# Properties predicted by machine learning for real and hypothetical materials (not calculations)

crystal, space group, functional, "κL,min [W/mK]"
Sr₂Cu₂SnO₂Te₂, "I4/mmm, No. 139", ML-r2SCAN, 0.607